ML estimates for real and hypothetical materials:

Mn3RuO8 in P1
functional: ML-r²SCAN+U
universal elastic anisotropy (AU): 1.51

La2CoIrGa in Imm2
functional: ML-r²SCAN
universal elastic anisotropy (AU): 1.05

Hf3Mg3Ir2Pd in P-62m
functional: ML-r²SCAN
universal elastic anisotropy (AU): 1.52

CaLa5Si3 in P63/mcm
functional: ML-r²SCAN
universal elastic anisotropy (AU): 0.154

Np3W(PO4)6 in R3
functional: ML-r²SCAN+U
universal elastic anisotropy (AU): 1.29

Mg2CoSbO6 in P21/m
functional: ML-r²SCAN+U
universal elastic anisotropy (AU): 0.30

Ba2RhPt3 in R-3m
functional: ML-r²SCAN
universal elastic anisotropy (AU): 0.178

Sr3YEr4Rh4 in I4mm
functional: ML-r²SCAN
universal elastic anisotropy (AU): 0.63

Y4ScAg5 in P4/mmm
functional: ML-r²SCAN
universal elastic anisotropy (AU): 0.111

Ca5AlGa2 in I4/mcm
functional: ML-r²SCAN
universal elastic anisotropy (AU): 1.12

La2InSn2 in C2/m
functional: ML-r²SCAN
universal elastic anisotropy (AU): 0.72

Sc4AlZn3Pt2 in Pmma
functional: ML-r²SCAN
universal elastic anisotropy (AU): 0.88

ZnEr2Se4 in Pnma
functional: ML-r²SCAN+rVV10
universal elastic anisotropy (AU): 0.163

AgVO4 in C2/m
functional: ML-r²SCAN+rVV10
universal elastic anisotropy (AU): 11.2

Cr5MnIr6 in Immm
functional: ML-r²SCAN
universal elastic anisotropy (AU): 0.75

NaBa2ReN4 in P21/m
functional: ML-r²SCAN
universal elastic anisotropy (AU): 0.60

NbPtAl12 in Amm2
functional: ML-r²SCAN
universal elastic anisotropy (AU): 0.41

GdCrZn in Pmma
functional: ML-r²SCAN
universal elastic anisotropy (AU): 0.66

Au8Re in I4/mmm
functional: ML-r²SCAN
universal elastic anisotropy (AU): 1.16

Ti6CuAu in Pm-3
functional: ML-r²SCAN
universal elastic anisotropy (AU): 0.147

Y2Ti4AlC4 in Cmcm
functional: ML-r²SCAN
universal elastic anisotropy (AU): 0.171

ZrFe4 in C2/m
functional: ML-r²SCAN
universal elastic anisotropy (AU): 0.41

Y4Sc3Pt in P4/mmm
functional: ML-r²SCAN
universal elastic anisotropy (AU): 0.56

Fe(CuO)2(PO4)2 in P21/c
functional: ML-r²SCAN+U
universal elastic anisotropy (AU): 1.93

Ta4RhGa3 in Pmm2
functional: ML-r²SCAN
universal elastic anisotropy (AU): 1.60

LiGaNb4Se8 in F-43m
functional: ML-r²SCAN
universal elastic anisotropy (AU): 0.178

Ba3Tm2O5Cl2 in I4/mmm
functional: ML-r²SCAN
universal elastic anisotropy (AU): 0.74

V12CN3 in C2
functional: ML-r²SCAN
universal elastic anisotropy (AU): 0.140

Hf10Sn6W in P-31m
functional: ML-r²SCAN
universal elastic anisotropy (AU): 0.42

GePtSe4 in C2/m
functional: ML-r²SCAN+rVV10
universal elastic anisotropy (AU): 4.9

Sc12Zn5Ga5Ni10Pd8 in P3m1
functional: ML-r²SCAN
universal elastic anisotropy (AU): 0.39

Mn3PoO8 in P1
functional: ML-r²SCAN+U
universal elastic anisotropy (AU): 1.49